Surrogate-model predictions

ML-HSE06 predicts that interstitial Co carrying total charge +3 in 3C-SiC has a migration enthalpy of 3.53 eV.

ML-HSE06 predicts that the B_Si-Fe_i pair in beta-Si3N4 (remark: shallow levels aren't counted) has a ε(0/-1) above the valence band maximum of 4.04 eV.

ML-estimated HSE06 predicts that substitutional Sc on the Si site with the C-on-O substitution as its nearest neighbour in low quartz (SiO2) (remark: shallow levels aren't counted) has a +1/0 charge-state transition energy above the VBM of 3.92 eV.

ML-predicted r2SCAN predicts that interstitial Pt [0] in MgO (Fm-3m) (rock-salt) has a hopping barrier for long-range diffusion of 0.69 eV.

ML-HSE06 predicts that the nearest-neighbour pair of the W_Ga substitutional defect and a single Zn atom replacing Ga in zinc-blende GaAs (F-43m) has a binding energy of the pair in charge state +1 of 0.55 eV.

estimated HSE06 gives the Mg_Sc-S_O pair in bixbyite Sc2O3 (remark: shallow levels aren't counted) a transition level below conduction band (+1/-1) of 3.38 eV.

ML-HSE06 gives Ca on B's site next to S on As's site in cubic BAs a binding energy (positive if they attract) (Fermi level at the valence band's top) of 0.94 eV.

estimated r2SCAN gives mobile interstitial La in charge state +3 in CaF2 (fluorite-type) a migration barrier of 3.08 eV.

ML-estimated HSE06 predicts that the Ba_Ga-Sn_Ga pair in InGaZnO4 (P2/m) (an ordered alloy) has a binding energy (positive if they attract) (Ba_Ga(-1) + Sn_Ga(+1) → Ba_Ga–Sn_Ga(0)) of 0.36 eV.

ML-estimated HSE06 predicts that La on In's site next to S on P's site in zinc-blende InP has a binding energy (Fermi level at the valence band's top) of 0.15 eV.

ML-predicted HSE06 gives the F_O-Hf_O pair in HfZrO4 (Pc) (an ordered alloy) a binding energy of the 0 complex of 0.57 eV.

ML-estimated HSE06 gives the Li_i defect and a vacant O site on neighbouring sites in monoclinic HfO2 a binding energy (positive if they attract) (Fermi level at the host's own trapped hole's level) of -0.17 eV.

ML-HSE06 gives a complex of substitutional Au on the Ge sublattice and an In_Ge substitution in germanium a stabilization energy of the pair in Au_Ge(-1) + In_Ge(-1) → Au_Ge–In_Ge(-2) of 0.36 eV.

ML-estimated HSE06 predicts that Sn on Ga's site next to interstitial Ga in β-Ga2O3 (C2/m) has a reaction energy gain for Sn_Ga(+1) + Ga_i(+1) → Sn_Ga–Ga_i(+2) of -0.23 eV.

ML-HSE06 gives a single Al vacancy in the first coordination shell of the Cu_i defect in α-Al2O3 (remark: shallow levels aren't counted) a location of ε(+2/+1) above the valence band edge of 0.66 eV.

ML-HSE06 gives Pd substituting for Si immediately neighbouring O at a site normally held by Si in Si-I a neutral complex dissociation energy of 1.98 eV.

estimated HSE06 gives interstitial chlorine diffusion in MoS2 (P63/mmc) (bulk 2H, charge +1) a migration barrier of 0.81 eV.

estimated HSE06 gives C occupying one La site immediately neighbouring Re substituting for La in hexagonal La2O3 a binding energy with pair and constituents neutral of 2.03 eV.

ML-predicted HSE06 gives the 1NN complex of Si occupying one O site with N on the O sublattice in monoclinic ZrO2 (P21/c) (remark: shallow levels aren't counted) a +5/+3 thermodynamic level (from VBM) of 2.41 eV.

estimated HSE06 gives the I_Si-Li_i complex in SiGe, ordered as zinc blende (the real alloy is random) (remark: shallow levels aren't counted) a +1/0 level, VBM-referenced of 0.63 eV.

ML-HSE06 predicts that the Sc-on-W substitution and an interstitial Ni atom side by side in bulk 2H-WS2 has an energy released by the reaction Sc_W(-1) + Ni_i(+1) → Sc_W–Ni_i(0) of 0.84 eV.

estimated HSE06 predicts that C interstitial with charge +2 in CdTe (zinc-blende) has a hopping barrier for long-range diffusion of 0.91 eV.

surrogate HSE06 gives the nearest-neighbour pair of a single Hf atom replacing Y and substitutional As on the O site in C-type Y2O3 a binding energy in the neutral charge state of 3.27 eV.

ML-HSE06 predicts that a complex of an Ag atom occupying a Ti site and an extra, interstitial N atom in rutile TiO2 has a binding energy (positive if they attract) (Ag_Ti(-3) + N_i(+2) → Ag_Ti–N_i(-1)) of 0.78 eV.